interface of InAs with Sn on InAs0.875P0.125(001)
functional: ML-HSE06 + SOC
remark: this method failed a lab check
valence band offset (first layer relative to the second layer): -0.4 eV

interface of Ga0.875Al0.125Sb with Al0.6875Ga0.3125As0.25Sb0.75 on In0.5Al0.5As(001)
functional: ML-HSE06 + SOC
remark: this method failed a lab check
valence band offset (first layer relative to the second layer): 0.5 eV